Neural-network predictions for known or invented materials (not first-principles results).

Pt8Sc2As (#123) by ML-r2SCAN → elastic shear modulus 84 GPa
Ba3Pu4O12 (Im-3), Pu migration by the vacancy mechanism, charge: 1, path: the easiest by ML-HSE06 on a learned potential's paths → migration energy barrier 2.98 eV
Ti12Pt6Pb3N2O16 (#187) by ML-r2SCAN → intrinsic resistivity at 300 K 28.6 uOhm cm
Ga4SnSe7 (#7), point defect Al_Sn by ML-r²SCAN with HSE06 band edges (remark: further charges may be stable) → (-/0) level relative to the valence band maximum 1.77 eV
HfZr2Ni2 (#127) by ML-r2SCAN → estimated energy gap 0.00 eV
Ba2ZrO4 (#139), point defect Nd_Ba by ML-HSE06 (remark: further charges may be stable; 4f levels left out) → (0/+) level relative to the valence band maximum 4.66 eV
Ti (#194), Al in dilute solid solution by ML-r2SCAN → solution energy E_sol (elemental solute reference) -1.01 eV
Zn11I2O18 (#147) by ML-G0W0 with spin-orbit coupling → estimated energy gap 2.77 eV